About these data: all values are estimated by a machine-learned model of the named method and are neither calculated nor measured. Some random noise has been added.

For the binding energy of the added interstitial for one Ta atom in an interstitial position held at a single ZnV defect in Si (Fd-3m) (remark: all defects neutral), the surrogate HSE06 value is about 3.0 eV.
The pair binding strength (energy by which the neutral pair lies below its separate neutral constituents) for Y on a host lattice site paired with a substitutional Mn atom at nearest-neighbour distance in Ge, according to surrogate HSE06, is about 1.2 eV.
Surrogate HSE06 interstitial detachment energy (cost of moving the added interstitial far from the cluster, all species neutral) for an interstitial C atom attached to a dopant-vacancy complex of composition Be4V in Si: about 2.4 eV.
The surrogate HSE06 binding energy (energy released when two neutral defects form a neutral pair) for the first-neighbour pair formed by one Sn atom in place of a host Ge atom and Nb on the Si sublattice in SiGe is 0.3 eV.
For the binding energy of silicon containing Pt occupying one Si site and Co on the Si sublattice as nearest neighbours (remark: all defects neutral), surrogate HSE06 yields about 0.75 eV.
For the neutral-interstitial binding energy of the Li interstitial trapped by the vacancy-centred MgV cluster in silicon, surrogate HSE06 yields 1.4 eV.
In the case of the vacancy-centred PBeV cluster in Ge (Fd-3m), the vacancy-dopant cluster binding energy (amount by which the neutral cluster lies below all its isolated neutral parts) from surrogate HSE06 is about 2.4 eV.
Surrogate HSE06 puts the neutral-state binding energy for interstitial Na with substitutional S as its nearest neighbour in Si (Fd-3m) at about 0.9 eV.
With surrogate HSE06, the complex binding energy (sum of the two neutral formation energies minus that of the neutral pair) for Mn occupying one Ge site directly beside substitutional Ba in germanium is 1.51 eV.
For Mg on the Ge sublattice directly beside a single Zr atom replacing Si in SiGe, ordered as zinc blende (the real alloy is random), the association energy (energy released on pairing, with all species neutral) expected from surrogate HSE06 is about 2.5 eV.
If surrogate HSE06 is used for a single S interstitial immediately neighbouring Au occupying one Ge site in Ge (Fd-3m) (remark: all defects neutral), the resulting pair binding energy is 0.8 eV.
Within surrogate HSE06, the defect-pair binding energy for a defect pair in SiGe, ordered as zinc blende (the real alloy is random) with substitutional B on the Si site next to Bi on the Si sublattice (remark: all defects neutral) comes to about 1.52 eV.
Surrogate HSE06 predicts the trap binding energy (last interstitial only, all species neutral, positive if trapped) for Si (Fd-3m) containing the Al interstitial attached to a cluster of two S substituted next to a vacancy to be 3.84 eV.
The surrogate HSE06 prediction for the defect-defect binding energy of a defect pair in SiGe, ordered as zinc blende (the real alloy is random) with a single Ba atom replacing Ge next to the Zr-on-Si substitution (remark: all defects neutral) is 2.60 eV.
Note that the surrogate HSE06 binding energy for the nearest-neighbour pair of an extra B atom between lattice sites and La occupying one Si site in silicon (remark: all defects neutral) is 3.0 eV.
Here the binding energy of the added interstitial for a vacancy with four S on neighbouring lattice sites in Si (Fd-3m) after capturing the Cu_i defect (remark: all defects neutral) is given by surrogate HSE06 as about 0.83 eV.
For the neutral-state binding energy for a defect pair in germanium with a single Mn interstitial next to the Hf_i defect, the surrogate HSE06 value is 1.5 eV.
What does surrogate HSE06 give for the incremental interstitial binding energy of the complex formed when an extra Ag atom between lattice sites joins a dopant-vacancy complex of composition Sb3V in silicon (remark: all defects neutral)? 3.17 eV.
